Estimated by a model fitted to DFT

bixbyite In2O3 (Ia-3), Ca_In-P_O complex
functional: ML-HSE06
complex binding energy with E_F at mid-gap: 2.54 eV

cubic ZnS, O occupying one S site paired with the Zn vacancy at nearest-neighbour distance
functional: surrogate HSE06
pair binding energy (O_S(+1) + v_Zn(+1) → O_S–v_Zn(+2)): 0.92 eV